Surrogate-model predictions

* I4/mmm ZrH2(101) on R-3m BaNiF6(11-20): ML-predicted r2SCAN+rVV10 (remark: this method failed a lab check: work of separation) work of separation 3.7 J/m²
* cubic TaC(100) deposited on hexagonal NbAu₂(112̄0): ML-predicted r2SCAN+rVV10 work of separation 2.7 J/m²
* CsCl-type ThTe(110) deposited on tetragonal Th₂N₂Te(103): ML-predicted r2SCAN+rVV10 (remark: this method failed a lab check: work of separation) work of separation 1.1 J/m²
* P4/mbm Hf3Si2(100) on Pbcn Mo2C(101): ML-predicted r2SCAN+rVV10 work of separation 4.5 J/m²
* zinc-blende ZnTe(110) deposited on α-Mg₃Sb₂(101̄1): ML-predicted r2SCAN+rVV10 work of separation 0.3 J/m²
* rutile IrO₂(100) deposited on tetragonal MoSi₂(001): ML-predicted r2SCAN+rVV10 work of separation 3.5 J/m²
* tetragonal NbAs(001) deposited on cubic Fe₄N(100): ML-predicted r2SCAN+rVV10 work of separation 4.6 J/m²
* cubic ZrRh₃(100) deposited on tetragonal PrOI(001): ML-predicted r2SCAN+rVV10 (remark: this method failed a lab check: work of separation) work of separation 1 J/m²
* tetragonal Mo₃B₂(100) deposited on zinc-blende ZnTe(110): ML-predicted r2SCAN+rVV10 (remark: this method failed a lab check: work of separation) work of separation 2.2 J/m²
* cubic YZn(110) deposited on monoclinic Nb₂Se₃(101̄): ML-predicted r2SCAN+rVV10 work of separation 1.9 J/m²
* cubic InSb(111)A deposited on trigonal SrMg₂Bi₂(0001): ML-predicted r2SCAN+rVV10 work of separation 0.9 J/m²
* rhombohedral Bi₂GeTe₄(0001) deposited on cubic ZnS(111)B: ML-predicted r2SCAN+rVV10 work of separation 0.3 J/m²